Estimates from a network trained on simulations

ML-r2SCAN+rVV10 run on Be(0001) bonded to MgF2(110) (remark: this method failed a lab check) finished: separation work = 0.40 J m⁻²